Neural-network predictions (not first-principles results).

compound & symmetry & system & theory & remark & result \\
\hline
Ni3Ge/Cd2SeTe (001) & - & - & ML-r²SCAN & - & interfacial energy 1.13 J/m² \\
Cu3SnMo26Ir9O12 & Pmm2, No. 25 & - & ML-r²SCAN & - & bare plasma frequency ω_pl 2.73 eV \\
Si0.375Ge0.53125Sn0.09375–Si0.0625Ge0.875Sn0.0625 heterointerface on Si0.34375Ge0.65625(001) & - & - & ML-HSE06 with spin–orbit coupling & this method failed a lab check & valence band offset (Si0.375Ge0.53125Sn0.09375 relative to Si0.0625Ge0.875Sn0.0625) -0.23 eV \\
Cu2Ga2Te3S & Fmm2, No. 42 & - & ML-HSE & - & predicted VBM–CBM gap 1.00 eV \\
CdGa4N4S & I-4, No. 82 & - & ML-r2SCAN+rVV10 & - & shear modulus μ 74 GPa \\
damiaoite (PtIn2) & - & (110) facet & ML-r²SCAN & - & surface energy 0.97 J/m² \\
TiGaF6 & R-3, No. 148 & - & ML-r2SCAN+U and PBEsol+U & - & static k value 6.7 \\
amorphous germanium-antimony-tellurium-selenium (16 at.% Ge, 7 at.% Sb, 61 at.% Te and 16 at.% Se) & - & - & ML-r2SCAN+D3 & a learned potential made the glass & formation energy per atom 0.02 eV per atom \\
Fm-3m KH (100) grown on P21/m V2O5 (001) & - & - & ML-r2SCAN+rVV10 with HSE06 band edges & - & valence band offset (KH relative to V2O5) 1.89 eV \\
Sc3Sb2RuO9 & Pbca, No. 61 & - & ML-r²SCAN & - & effective mass of electrons 5.9 m_e \\
La2HfIn5Ni & P4/m, No. 83 & - & ML-r²SCAN & - & bare plasma frequency ω_pl 2.95 eV \\
ThTe3 & P21/m & - & ML-r2SCAN+rVV10 & - & predicted VBM–CBM gap 0.78 eV \\